These calculated values have been blurred a little, so none is exact

{"formula": "AlN", "sg": "P63mc", "case": "Cl migration by the interstitial mechanism, wurtzite, charge -1", "xc": "approximate DFT-HSE06", "remark": "r2SCAN's barrier changed by +0.32 eV from the smaller supercell to the larger, so it may not be converged in the cell's size", "E_mig within the (0 0 1) plane [eV]": 1.29}
{"formula": "zinc-blende ZnS", "sg": "F-43m, No. 216", "case": "interstitial ruthenium diffusion, q = +2", "xc": "approximate DFT-r2SCAN", "remark": "If the spin changes on the way, to 2 unpaired electrons, the barrier in r2SCAN in the smaller cell could be as low as 1.80 eV; If the spin changes on the way, to 4 unpaired electrons, the barrier in r2SCAN could be as low as 1.71 eV; If the spin changes on the way, to 4 unpaired electrons, the barrier in HSE06 could be as low as 1.87 eV", "migration barrier for 3D diffusion [eV]": 1.85}
{"formula": "zinc-blende BN", "sg": "F-43m, No. 216", "case": "interstitial arsenic diffusion, q = +5", "xc": "approximate DFT-HSE06", "remark": "In r2SCAN a form with the displaced host atom further from the guest, or the host further rearranged, lies up to 1.0 eV below the lowest compact form", "migration barrier for 3D diffusion [eV]": 7.59}
{"formula": "ZrO2", "sg": "P21/c", "case": "Co migration by the interstitial mechanism, monoclinic, charge +3, unpaired electrons: 2", "xc": "approximate DFT-HSE06", "remark": "If the spin changes on the way, to 4 unpaired electrons, the barrier in r2SCAN could be as low as 2.93 eV", "E_mig within the (1 0 0) plane [eV]": 2.83}
{"formula": "SiC", "sg": "F-43m", "case": "Cr migration by the interstitial mechanism, 3C, charge +1, unpaired electrons: 5", "xc": "approximate DFT-r2SCAN", "migration barrier for 3D diffusion [eV]": 2.94}
{"formula": "hexagonal La2O3", "sg": "P-3m1, No. 164", "case": "chlorine–vacancy pair moving on the oxygen sublattice, q = +3", "xc": "approximate DFT-HSE06", "remark": "The guest and the vacancy have formal charges of one sign, so they may repel, and be kept together only by the definition; In r2SCAN a form with the empty site further from the guest, or the host further rearranged, lies up to 0.2 eV below the lowest compact form", "E_mig within the (0 0 1) plane [eV]": 0.64}
{"formula": "Al", "case": "interstitial oxygen diffusion", "xc": "approximate DFT-r2SCAN", "migration barrier for 3D diffusion [eV]": 1.95}
{"formula": "zinc selenide (ZnSe)", "case": "interstitial nitrogen diffusion, q = 0, unpaired electrons: 1", "xc": "approximate DFT-r2SCAN", "migration barrier for 3D diffusion [eV]": 1.69}
{"formula": "magnesium oxide (MgO)", "case": "interstitial helium diffusion, q = 0", "xc": "approximate DFT-r2SCAN", "migration barrier for 3D diffusion [eV]": 0.69}
{"formula": "zinc-blende BAs", "sg": "F-43m, No. 216", "case": "interstitial potassium diffusion, q = +1", "xc": "approximate DFT-r2SCAN", "migration barrier for 3D diffusion [eV]": 1.3}
{"formula": "cadmium telluride (CdTe)", "case": "interstitial lithium diffusion, q = +1", "xc": "approximate DFT-r2SCAN", "migration barrier for 3D diffusion [eV]": 0.02}
{"formula": "ordered zinc-blende Si0.5Ge0.5", "sg": "F-43m, No. 216", "case": "interstitial phosphorus diffusion, q = +1", "xc": "approximate DFT-HSE06", "migration barrier for 3D diffusion [eV]": 0.55}